Estimates, from a fitted model

# ML-estimated lattice parameter c [Angstrom]; ML-estimated θ_D [kelvins]; ML-estimated formation enthalpy [eV per atom]
V1.13O0.79Te1.21 (P-3m1) | 8.13, 208, -1.22
RbAg4Se3 (P4/mmm) | 8.89, 152, -0.40
AlAg3S3 (R-3) | 9.08, 176, -0.55
Tm0.95Er0.05 (P63/mmc) | 7.95, 193, -0.10
RbSi3 (I-4m2) | 9.40, 305, -0.05
DySn2Pd2 (I4/mmm) | 10.96, 215, -0.82
Sr4PdO6 (R-3c) | 11.75, 396, -2.50
Zr5Ge3Ru0.425Rh0.075 (P63/mcm) | 5.63, 343, -0.87
Er2GaO2 (I4/mmm) | 12.74, 304, -2.67
Mn0.2CuSiNi0.8As (P4/nmm) | 10.62, 319, -0.26
AlNi2 (I4/mmm) | 8.01, 442, -0.48
CdAgGe (P63/mmc) | 6.91, 215, 0.03
NbSnGa2 (P63/mmc) | 9.99, 317, -0.27